formula; space group; system; method; remark; result
CuBO2; I-42d; hydrogen at an interstitial site; ML-HSE06; further charges may be stable; ε(0/1-) − Ev 2.1 eV
interface between a-Sc0.6Zn0.4O1.3 and GaN; -; -; ML-r²SCAN with hybrid band edges; "a learned potential made the glass; this method failed a lab check"; CBM of Sc0.6Zn0.4O1.3 relative to GaN 1.0 eV
NaFe6P4; P-6m2; -; ML-r2SCAN; -; plasma energy 1.4 eV
Sc(0001) contact to single-layer HfSe2; -; -; ML-r²SCAN+rVV10 with HSE06 band edges; this method failed a lab check; n-type Schottky barrier height 0.2 eV
CsTcO4; Pnma; neutral Cs vacancy, Cs-rich; ML-r2SCAN; -; E_f 6.5 eV
amorphous Cu85Al15 oxynitride with 48% N; -; -; ML-r²SCAN+rVV10; a learned potential made the glass; energy of formation from the elements -0.6 eV atom⁻¹
Al3IrLa4; P4/mmm; -; ML-r2SCAN; -; bulk modulus B 59 GPa
Si2Mo3Se5S3O2; P-3; -; ML-G0W0 with spin-orbit coupling; -; predicted VBM–CBM gap 1.5 eV
amorphous Hf85Ta9Zr6 oxide; -; -; ML-r2SCAN; a learned potential made the glass; εs 20
Na2TiV2O6; C2/m; -; ML-r²SCAN+U and HSE06; -; εs 17
SiGe(110) on t-ZrO2(100); -; -; ML-r²SCAN+rVV10 with HSE06 band edges; -; VBM of SiGe relative to ZrO2 4.5 eV
PtSn(10-10)/LaTe(100) junction; -; -; ML-r²SCAN+rVV10; this method failed a lab check; work of separation 1.4 J m⁻²
perovskite scandium chromite(001) surface; -; -; ML-r²SCAN+U; -; E_surf 1.9 J m⁻²
In4SiSb2Te; I-42m; antimony–tellurium anti-site defect pair, charge: 0; ML-r²SCAN+rVV10; -; defect formation energy E_form of a closely spaced antisite pair 0.0 eV
RhCo7Ge8; P-1; -; ML-r2SCAN; -; elastic shear modulus 85 GPa
LiF(100)/Nb3Si2(100) junction; -; -; ML-r²SCAN+rVV10; this method failed a lab check; work of separation 0.8 J m⁻²